* Ba6Tc3O14 (Imma): ML-r2SCAN vibrational free energy at 1000 K -296 meV atom⁻¹
* Cr₅B₂ (No. 65): ML-r2SCAN vibrational free energy at 1000 K -189 meV atom⁻¹
* CaTi(PO4)2 (C2/c): ML-r2SCAN vibrational free energy at 1000 K -147 meV atom⁻¹
* HoBi (No. 225): ML-r²SCAN+rVV10 vibrational free energy at 1000 K -541 meV atom⁻¹